Approximate values: calculated results with some random noise added.

Applied to I in the Ti matrix (T = 500 K), approximate r²SCAN gives the minimum segregation energy as about -0.56 eV.
Evaluating the three-dimensional migration energy for diffusion of Ca-site Cd via Ca vacancies in fluorite-type calcium fluoride (Fm-3m, No. 225, doubly negative) with approximate HSE gives about 1.81 eV.
Applied to the TiN(100)/MoSi2N4 monolayer contact, approximate r2SCAN+rVV10 gives the rigid work of separation as 1.3 J m-2.
For Si0.5Ge0.5/Si0.15625Ge0.84375 on Si0.5Ge0.5(001), the approximate HSE06 with spin–orbit coupling ΔE_v (first layer relative to the second layer) is -0.49 eV.
